Estimates, from a fitted model

ML-estimated bandgap [eV]
(CH₄)₂TeI₆ is 2.07
Zn₂.₈Hg₀.₂N₂ is 1.20
Bi₆Cu₃IO₁₀ is 1.84
Pr₀.₀₄La₀.₉₆YO₃ is 5.66
CoGeN₂ is 1.92
IrO0.06S1.94 is 0.87
ZnTlI₃ is 3.21
Li₀.₆Ge₀.₁₅Sn₁.₈₅As₂ (R-3m) is 0.74
Nd₂Hf₂O₅.₉₅Cr₁.₀₅ is 0.72
NaYbTa₂S₆ is 0.76
PTe0.75Se0.25 is 1.14
Ca₆CoC₂N₇ (P2₁2₁2) is 2.08
Li2NiSi3S8 is 2.39
La0.98Gd0.02O2 is 4.30
Bi₉S₅.₆Se₀.₄O₇.₅ is 1.37
Zr₃K₄Se₁₄ is 1.88
YbOsS is 0.64
SrReH4ClO6 (Cmcm) is 3.58
Bi₃BSeO₉ is 3.06
In1.1Ga0.9HgSe4 is 1.70
Os₀.₈I₀.₂O₂ is 0.48
Cs₂AgBiBr₀.₄₃I₅.₅₇ is 1.88
Li₄PCl is 2.74
La₀.₉Pr₀.₁I₃ is 3.20
InEuO₃ (Pnma) is 3.04
LuSr₃B₃O₉ is 6.30
In₂SiAg₂Au₂S₉ is 1.77
Rb₁.₅₄Cu₁.₇₂Ti₆.₂₈O₁₆ is 2.05
PrMn₀.₉I₀.₁O₃ is 1.26
In₂Ho₃BrO₇ is 3.97
K₂GeAu₂S₄ (P-1) is 2.84
Cs2SnI5.3Cl0.7 is 1.32